Estimated by a model fitted to DFT

[surrogate r2SCAN+rVV10] BaMg₂Sb₂(0001) covered by cubic zirconia(111): ideal work of separation (W_sep) = 0.8 J m⁻²
[surrogate r2SCAN+rVV10] rubidium germanium iodide (100) covered by potassium magnesium fluoride (110): ideal work of separation (W_sep) = 0.3 J m⁻²